Machine-learning estimates, not calculations

1. YPd3 (110)/Hf5Ge3 (10-10) interface: ML-estimated r2SCAN+rVV10 W_sep 4.3 J/m²
2. zinc (0001)/dicobalt silicide (101) interface: ML-estimated r2SCAN+rVV10 W_sep 3.1 J/m²
3. germanium monosulfide (100)/monoclinic gallium oxide (100) interface: ML-estimated r2SCAN+rVV10 W_sep 0.5 J/m²
4. hafnium tritelluride (001)/Rb2HgO2 (101) interface: ML-estimated r2SCAN+rVV10 (remark: this method failed a lab check: work of separation) W_sep 0.3 J/m²